Surrogate-model predictions

compound; symmetry; system; theory; result
α-alumina; -; phosphorus–carbon defect pair (P_Al–C_O); ML-estimated HSE06; binding energy of the complex (C_O⁺⁶ + P_Al⁺² ⇌ (C_O-P_Al)⁺⁸, positive means attraction) -3.17 eV
4H-silicon carbide; -; nitrogen–lithium defect pair (N_i–Li_i); ML-estimated HSE06; binding energy of the complex (neutral pair from neutral constituents, positive means attraction) 3.03 eV
HfO2; Pca21; Fe on Hf's site next to Nb on Hf's site; ML-estimated HSE06; binding energy of the complex (Fe_Hf⁰ + Nb_Hf⁺¹ ⇌ (Fe_Hf-Nb_Hf)⁺¹, positive means attraction) 0.12 eV
monoclinic zirconia; P21/c, No. 14; lithium–nitrogen defect pair (Li_i–N_O); estimated HSE06; binding energy of the complex (N_O⁺⁴ + Li_i⁺¹ ⇌ (N_O-Li_i)⁺⁵, positive means attraction) -0.31 eV